Rough figures, taken from calculations and perturbed at random

Task: estimate the approximate HSE result for a carbon–iron defect pair (CO–FeGa) in β-Ga2O3 in C2/m.
Answer: binding energy (positive if they attract) (C_O(+3) + Fe_Ga(0) → C_O–Fe_Ga(+3)) 0.52 eV

Task: estimate the approximate HSE result for interstitial C next to interstitial F in diamond cubic Si in Fd-3m.
Answer: binding energy (positive if they attract) (Fermi level at the conduction band's bottom) 1.6 eV

Q: What does approximate HSE give for Ga on Mg's site next to N on O's site in MgO in Fm-3m?
A: The binding energy (positive if they attract) (Ga_Mg(+1) + N_O(0) → Ga_Mg–N_O(+1)) is 0.69 eV.

Q: What does approximate HSE give for a lanthanum–tantalum defect pair (LaHf–TaHf) in ferroelectric orthorhombic HfO2 (remark: the host may rearrange around La_Hf–Ta_Hf(+2); the host may rearrange around La_Hf(+1))?
A: The binding energy (positive if they attract) (La_Hf(+1) + Ta_Hf(+1) → La_Hf–Ta_Hf(+2)) is -0.12 eV.

Q: What does approximate HSE give for a boron–vacancy defect pair (BSi–VSi) in 3C-SiC in F-43m (remark: B_Si–v_Si(0) can rearrange into a lower defect; B_Si–v_Si can rearrange into a lower defect; v_Si can rearrange into a lower defect)?
A: The binding energy (positive if they attract) (between neutral defects) is 0.82 eV.

Q: What does approximate HSE give for an oxygen–oxygen defect pair (O_i–O_i) in InGaZnO4 in P2/m (chemically ordered alloy)?
A: The binding energy (positive if they attract) (O_i(0) + O_i(0) → O_i–O_i(0)) is -0.75 eV.

Task: estimate the approximate HSE result for a calcium–magnesium defect pair (CaGa–MgGa) in hexagonal GaN.
Answer: binding energy (positive if they attract) (Ca_Ga(-1) + Mg_Ga(-1) → Ca_Ga–Mg_Ga(-2)) -0.71 eV

Task: estimate the approximate HSE result for a lanthanum–lanthanum defect pair (LaCa–LaCa) in CaF2 in Fm-3m.
Answer: binding energy (positive if they attract) (La_Ca(0) + La_Ca(+1) → La_Ca–La_Ca(+1)) 0.31 eV

Q: What does approximate HSE give for Hf on Al's site next to a vacancy of Al in rhombohedral LaAlO3 in R-3c?
A: The binding energy (positive if they attract) (Hf_Al(+1) + v_Al(-3) → Hf_Al–v_Al(-2)) is 0.21 eV.

Q: What does approximate HSE give for Mg on Ti's site next to interstitial H in rutile TiO2 in P42/mnm (remark: sensitive to the host's soft mode; the host may rearrange around Mg_Ti–H_i(+2))?
A: The binding energy (positive if they attract) (Fermi level at the host's own trapped hole's level) is 0.25 eV.

Task: estimate the approximate HSE result for a phosphorus–vacancy defect pair (PS–VMo) in 2H-MoS2 in P63/mmc (remark: P_S–v_Mo can rearrange into a lower defect).
Answer: binding energy (positive if they attract) (P_S(-1) + v_Mo(-1) → P_S–v_Mo(-2)) 1.01 eV

Q: What does approximate HSE give for Al on Zr's site next to Cl on O's site in monoclinic ZrO2 in P21/c?
A: The binding energy (positive if they attract) (between neutral defects) is 5.33 eV.

Task: estimate the approximate HSE result for a chlorine–vacancy defect pair (ClO–VCu) in cuprite (Cu2O) (remark: the host may rearrange around Cl_O(-1)).
Answer: binding energy (positive if they attract) (Fermi level at the conduction band's bottom) 0.67 eV

Q: What does approximate HSE give for Al on Zr's site next to Si on Hf's site in HfZrO4 in Pc (an ordered alloy) (remark: the host may rearrange around Al_Zr–Si_Hf(+1))?
A: The binding energy (positive if they attract) (Al_Zr(0) + Si_Hf(+1) → Al_Zr–Si_Hf(+1)) is 0.64 eV.

Q: What does approximate HSE give for a carbon–fluorine defect pair (CO–FO) in c-In2O3 (remark: C_O–F_O(+7) may not be converged; C_O(+6) may not be converged)?
A: The binding energy (positive if they attract) (C_O(+6) + F_O(+1) → C_O–F_O(+7)) is -1.72 eV.

Q: What does approximate HSE give for a germanium–sulfur defect pair (GeAl–SN) in w-AlN?
A: The binding energy (positive if they attract) (Ge_Al(-1) + S_N(0) + e⁻ → Ge_Al–S_N(-2)) is 1 eV.